Predictions of a model fitted to DFT for possibly hypothetical materials.

## HgBe₆O₇ (P6₃)
ML-DD-RSH-CAM with spin-orbit coupling results
predicted bandgap energy: 5.11 eV

## K₂Cu(C₅O₅)₂·6H₂O (P1̄)
ML-HSE06 results
predicted bandgap energy: 3.53 eV